Estimated by a model fitted to DFT

ML-predicted HSE06 hybrid DFT run on α-quartz SiO2 (P3221), Se on O's site next to interstitial O (remark: shallow levels aren't counted) finished: transition level below conduction band (0/-2) = 2.63 eV
estimated HSE06 hybrid DFT run on HfO2 (hafnia) (Pca21), O-site Te neighboring Hf-site Ta finished: binding energy (positive if they attract) (Ta_Hf(+1) + Te_O(+4) → Ta_Hf–Te_O(+5)) = -0.16 eV
estimated HSE06 hybrid DFT run on rock-salt magnesium oxide, O-site N neighboring Mg-site K finished: binding energy (positive if they attract) (K_Mg(+1) + N_O(+1) → K_Mg–N_O(+2)) = 2.34 eV
surrogate HSE06 hybrid DFT run on β-silicon nitride (P63/m), Si-site Ga neighboring Si-site Ga finished: binding energy (positive if they attract) (Ga_Si(-1) + Ga_Si(-1) → Ga_Si–Ga_Si(-2)) = -0.73 eV
surrogate HSE06 hybrid DFT run on beta-gallium(III) oxide (C2/m), Ga-site Ca neighboring Ga-site Ag finished: binding energy (positive if they attract) (Ag_Ga(0) + Ca_Ga(-1) → Ag_Ga–Ca_Ga(-1)) = 0.3 eV
estimated HSE06 hybrid DFT run on C-type yttria, Li in an interstitial position neighboring Y-site B finished: binding energy (positive if they attract) (B_Y(-2) + Li_i(-1) → B_Y–Li_i(-3)) = 1.23 eV
ML-predicted HSE06 hybrid DFT run on rutile tin dioxide (P42/mnm), O-site vacancy neighboring Sn-site Mn finished: binding energy (positive if they attract) (between neutral defects) = 1.11 eV
estimated HSE06 hybrid DFT run on Si2N2O (disilicon dinitride oxide) (Cmc21), H in an interstitial position neighboring N-site S finished: binding energy (positive if they attract) (between neutral defects) = 3.85 eV